Estimated by a model fitted to DFT

Cl on Ge's site next to Fe on Ge's site in Ge-I was studied in estimated HSE06, where its binding energy (positive if they attract) (Cl_Ge(+2) + Fe_Ge(0) → Cl_Ge–Fe_Ge(+2)) equals 0.77 eV.
Within surrogate HSE06, P at a site normally held by Si adjacent to C at a site normally held by Si in diamond cubic Si (Fd-3m) is found to have a binding energy of the complex formed via C_Si(0) + P_Si(+1) + e⁻ → C_Si–P_Si(0) of -0.09 eV.
Interstitial P atoms carrying total charge -1 in 3C-SiC was studied in ML-predicted r2SCAN, where its migration barrier equals 1.54 eV.
C on the O sublattice next to substitutional Li on the Zn site in wurtzite ZnO was studied in ML-estimated HSE06, where its reaction energy gain for C_O(+4) + Li_Zn(0) + h⁺ → C_O–Li_Zn(+5) equals 4.02 eV.
Within ML-estimated HSE06, the +3 state of Fe(i) in GaN (P63mc) (wurtzite) is found to have a hopping barrier for long-range diffusion of 1.55 eV.
The interstitial Pd atom, q = +4 in Ga2O3 (β-phase) was studied in surrogate HSE06, where its hopping barrier for long-range diffusion equals 1.5 eV.
The S-on-O substitution adjacent to one Ni atom in an interstitial position in α-Al2O3 was studied in surrogate HSE06 (remark: shallow levels aren't counted), where its +4/+3 level, VBM-referenced equals 0.58 eV.
Within estimated HSE06, the nearest-neighbour pair of Be substituting for Al and the F-on-O substitution in rhombohedral perovskite LaAlO3 is found to have a defect-pair binding energy for Be_Al(-1) + F_O(+1) → Be_Al–F_O(0) of 0.58 eV.
Cl_F–V_F pair, q = +1 in fluorite CaF2 was studied in surrogate r2SCAN, where its energy barrier for diffusion (excluding formation) equals 1.79 eV.
Within ML-predicted HSE06, a complex of B in place of one Zr atom and interstitial Li in HfZrO4 (Pc) (an ordered alloy) is found to have a binding energy (positive if they attract) (Fermi level at the conduction band's bottom) of 1.18 eV.
Within ML-estimated HSE06, substitutional As on the In site as a nearest neighbour of interstitial Fe in zinc-blende InP (remark: shallow levels aren't counted) is found to have a +2/+1 thermodynamic level (from VBM) of 0.55 eV.
The Re_Hf-O_i pair in monoclinic HfO2 (P21/c) was studied in ML-predicted HSE06, where its reaction energy gain for Re_Hf(+3) + O_i(0) → Re_Hf–O_i(+3) equals -0.18 eV.
An interstitial C atom and one Fe atom in an interstitial position side by side in bixbyite In2O3 was studied in ML-predicted HSE06, where its binding energy of the +6 complex equals -2.11 eV.
Interstitial Co diffusion in SiGe (F-43m) (ordered zinc-blende, charge 0) was studied in ML-estimated r2SCAN, where its energy barrier for diffusion (excluding formation) equals 0.39 eV.
The Al_Ge substitutional defect adjacent to substitutional Fe on the Ge site in rutile GeO2 (P42/mnm) was studied in estimated HSE06, where its binding energy in the neutral charge state equals 1.07 eV.
The Mg_Sn-H_i complex in rutile SnO2 (P42/mnm) was studied in estimated HSE06, where its binding energy (positive if they attract) (Fermi level at the valence band's top) equals 0.38 eV.
Within ML-predicted HSE06, a complex of indium in place of one titanium atom and scandium substituting for titanium in anatase TiO2 (I41/amd) (remark: shallow levels aren't counted) is found to have a location of ε(0/-2) above the valence band edge of 1.1 eV.
Within ML-predicted HSE06, La on Ce's site next to N on O's site in cubic CeO2 is found to have a binding energy (attraction positive) for La_Ce(-1) + N_O(+3) → La_Ce–N_O(+2) of 0.85 eV.
Within ML-estimated HSE06, one Sb atom in place of a host Zn atom paired with Hf on the In sublattice at nearest-neighbour distance in InGaZnO4 (P2/m) (an ordered alloy) is found to have a binding energy (positive if they attract) (Hf_In(+1) + Sb_Zn(+1) → Hf_In–Sb_Zn(+2)) of -0.13 eV.
Within surrogate HSE06, migration of interstitial Cr in YF3 (Pnma) (orthorhombic, charge +2) is found to have a migration barrier of 1.56 eV.
Hafnium substituting for silicon beside silver in place of one silicon atom in alpha-quartz SiO2 was studied in ML-predicted HSE06, where its equilibrium binding energy at mid-gap equals 0.42 eV.
Within ML-HSE06, the first-neighbour pair formed by an interstitial Fe atom and the C-on-La substitution in hexagonal La2O3 is found to have a binding energy of the neutral pair of 2.08 eV.
An In atom occupying a B site paired with P on the N site in h-BN (P63/mmc) was studied in ML-estimated HSE06 (remark: shallow levels aren't counted), where its -1/-2 thermodynamic level (from VBM) equals 4.74 eV.
Within ML-HSE06, Ru_i^+2 in ZrO2 (monoclinic) is found to have a rate-limiting migration barrier of 3.63 eV.
The interstitial Te atom carrying total charge +2 in MoS2 (P63/mmc) (bulk 2H) was studied in ML-estimated r2SCAN, where its diffusion barrier equals 1.11 eV.
Mg at a B site paired with substitutional Ti on the B sublattice in cubic BAs (F-43m) was studied in estimated HSE06, where its binding energy with the Fermi level at the valence band's top equals 0.49 eV.
A complex of P on the Se sublattice and the F-on-Se substitution at nearest-neighbour separation in 2H-WSe2 was studied in ML-predicted HSE06, where its binding energy of the complex formed via F_Se(0) + P_Se(-1) → F_Se–P_Se(-1) equals 0.18 eV.
The +2 state of the Ge interstitial in bulk 2H-WS2 was studied in ML-r2SCAN, where its activation energy for migration equals 1.3 eV.
Within surrogate HSE06, I on N's site next to P on N's site in wurtzite AlN (remark: shallow levels aren't counted) is found to have a location of ε(+2/0) above the valence band edge of 4.36 eV.
Within estimated HSE06, mobile interstitial Sc, q = +3 in diamond is found to have a migration barrier of 2.51 eV.
Within ML-predicted HSE06, substitutional indium on the yttrium sublattice next to interstitial fluorine in cubic Y2O3 (remark: shallow levels aren't counted) is found to have a +1/0 level, VBM-referenced of 0.67 eV.
Sr on Si's site next to Ta on Si's site in HfSiO4 (I41/amd) was studied in ML-HSE06, where its pair binding energy (Sr_Si(-2) + Ta_Si(+1) → Sr_Si–Ta_Si(-1)) equals 0.76 eV.